rhombohedral CuF6Ru (R-3) | ML-r²SCAN | bulk modulus K: 33.8 GPa
orthorhombic BiCl5O15Rb2 (Aem2) | ML-HSE06 | estimated Eg: 5.74 eV
rhombohedral GeNiO3 (11-20) surface (R-3), from the bulk band edges | ML-r²SCAN | VBM depth below vacuum: 7.78 eV
Li5TaC6 (C2/m), (10-1) surface | ML-r²SCAN | electron work function: 2.98 eV
Ga0.6875In0.3125As/In0.0625Al0.25Ga0.6875As0.4375Sb0.5625 heterostructure grown on GaSb(001) | ML-HSE06 with spin–orbit coupling (remark: this method failed a lab check) | conduction band lineup (In0.0625Al0.25Ga0.6875As0.4375Sb0.5625 measured from In0.3125Ga0.6875As): 0.63 eV
tetragonal IrLaOSi (P4/nmm) | ML-r²SCAN | estimated Eg: 0.00 eV
rhombohedral B4Cd2Zr3 (R3m) | ML-r²SCAN | formation energy: -0.74 eV atom⁻¹
SiC(110) [F-43m]/SnSe(010) [Cmcm] heterojunction | ML-r2SCAN+rVV10 with HSE06 band edges | valence band lineup (SiC measured from SnSe): -1.30 eV
orthorhombic HfMn2O24Sr18 (P212121), iron substitutional on hafnium, at the chemical potential limit most favorable to the defect | ML-r2SCAN with HSE06 band edges (remark: further charges may be stable) | midgap formation energy: 0.56 eV
Cd(0001) on HfO2(110) (polar orthorhombic hafnia structure) | ML-r2SCAN+rVV10 (remark: this method failed a lab check) | ideal work of separation (W_sep): 0.85 J/m²
rhombohedral B2OY2 (R-3m) | ML-r²SCAN | formation energy: -1.69 eV atom⁻¹
hexagonal Zr (zirconium) (P63/mmc), single scandium impurity atom | ML-r²SCAN | heat of solution with respect to the pure elemental solute: -0.02 eV
tetragonal H5MnNa3 (I4/mcm) | ML-r2SCAN and HSE06 | static εr: 10.2
a-Ba25S32Se43 | ML-r2SCAN+rVV10 (remark: a learned potential made the glass) | Young's modulus E: 22.9 GPa
Ir(001)/Hf-ended orthorhombic perovskite-structured SrHfO3(101) interface | ML-r2SCAN+rVV10 with HSE06 band edges | Schottky barrier Φn: 3.14 eV
cubic LaNiSc (I-43m) | ML-r²SCAN (remark: without LO-TO splitting) | highest-frequency Γ mode without LO–TO splitting: 194 cm⁻¹